Read every value below as a machine-learned estimate of what the stated method would give, not as a calculation or measurement. Some random noise has been added.

Q: What is the ML-r²SCAN+rVV10 work of separation (relaxed, with the impurity staying on whichever surface gives the lower energy) for SrF2(110) covered first with 4.3 nitrogen atoms per square nanometre and then with Ru(0001) (remark: this method failed a lab check: a work of adhesion's change between two substrates)? A: 0.6 J/m^2.
Result for Pd(111) on tetragonal zirconia-type HfO2(101) with 0.14 ML of fluorine trapped beneath the film (remark: not checked against measurements), ML-r2SCAN level, relaxed separation work (lower of the values for leaving the impurity on the film or on the substrate): 0.97 J/m^2.
We report the ML-r2SCAN relaxed work of separation (cost per unit area of detaching the film, with the impurity on the more favourable face) for an overlayer of Ag(001) on ZrN(001) with 5.7 atoms/nm² of carbon at the buried interface (remark: not checked against measurements) as 1.4 J/m^2.
Using ML-r2SCAN, we find that the film-substrate work of separation (including relaxation, with the impurity remaining on the surface where it is more stable) for Ce(111) on ZrC(001) with nitrogen at an areal density of 13.6 nm^-2 where the two meet (remark: not checked against measurements) is about 1.0 J/m^2.
What does ML-r²SCAN+rVV10 give for the work of adhesion (energy per area to part the interface into relaxed surfaces, leaving the impurity where the energy is lower) of Pt(001) on SrF2(111) with an amount of hydrogen equivalent to 0.47 ML trapped beneath the film (remark: this method failed a lab check: a work of adhesion's change between two substrates)? 0.53 J/m^2.
Estimated interfacial work of separation (both surfaces relaxed, impurity retained by the one that binds it more strongly) for the In(101)/β-gallia-type Al2O3(100) interface with 2.3 atoms of chlorine per square nanometre (remark: this method failed a lab check: a work of adhesion's change between two substrates) (ML-r²SCAN+rVV10): 0.3 J/m^2.
Here the interfacial work of separation for the interface between W(110) and YAlO3(010) containing sulfur at 2.7 atoms per nm² (remark: not checked against measurements) is given by ML-r2SCAN as about 1.51 J/m^2.
ML-r²SCAN+rVV10 puts the relaxed work of separation (impurity left on the energetically preferred surface) for Ti(0001) on LaScO3(010) with an amount of magnesium equivalent to 0.92 ML trapped beneath the film (remark: this method failed a lab check: a work of adhesion's change between two substrates) at 1.9 J/m^2.
For Cu(111)/MoSi-terminated Mo3Si(001) with 10.5 atoms of hydrogen per square nanometre between film and substrate (remark: not checked against measurements), ML-r2SCAN gives the interfacial work of separation (both surfaces relaxed, impurity retained by the one that binds it more strongly) as 1.9 J/m^2.
Checked the ML-r2SCAN film-substrate work of separation (including relaxation, with the impurity remaining on the surface where it is more stable) for the Al(001)/C54-type TiSi2(111) boundary decorated with 5.9e14 boron atoms per square centimetre (remark: not checked against measurements) and got about 2.03 J/m^2.
With the ML-r2SCAN functional, the relaxed work of adhesion for a film of Ni(001) on zinc blende-type SiC(110) with 9.3 atoms/nm² of nitrogen at the interface (remark: not checked against measurements) works out to 2.4 J/m^2.
Going by ML-r2SCAN, the film-substrate work of separation (including relaxation, with the impurity remaining on the surface where it is more stable) for 4H-type SiC(11-20) covered first with manganese impurities at 6.5e14 cm⁻² and then with Cu(001) (remark: not checked against measurements) should be 2.8 J/m^2.
In this work, the work of separation (relaxed, with the impurity staying on whichever surface gives the lower energy) for the Pd(111)-on-NbN(001) interface carrying boron at a dose of 5.2e14 cm^-2 (remark: this method has passed no lab check, and failed one on pairs that react) at the ML-r²SCAN+rVV10 level is 2.5 J/m^2.
ML-r²SCAN+rVV10 relaxed interfacial work of separation for an interface holding titanium at 3/4 monolayer coverage between Sn(100) and Mo-terminated Mo2B(001) (remark: this method has passed no lab check, and failed one on pairs that react): 3.26 J/m^2.
Estimated interfacial work of separation (both surfaces relaxed, impurity retained by the one that binds it more strongly) for Sr(001) in contact with SnO(001) across an interface containing 2.6e14 sulfur atoms per square centimetre (remark: not checked against measurements) (ML-r2SCAN): 0.5 J/m^2.
With exchange and correlation described by ML-r²SCAN+rVV10, the work of separation (relaxed separated slabs minus the joined interface, per unit area, with the impurity on its preferred side) for a layer of Nb(110) on a substrate of SnO2(100) with 5.5e14 atoms/cm² of phosphorus sandwiched between them (remark: this method failed a lab check: a work of adhesion's change between two substrates) is 1.9 J/m^2.
Within the ML-r2SCAN approximation, the relaxed interfacial work of separation for the Nb(110)/LiF(110) stack with nitrogen at an areal density of 9.0 nm^-2 between the layers (remark: not checked against measurements) takes the value 1.22 J/m^2.
Q: What is the ML-r2SCAN work of separation for a film of Cd(0001) on CaO(110) with 8.0 atoms/nm² of carbon at the interface (remark: not checked against measurements)? A: 0.04 J/m^2.
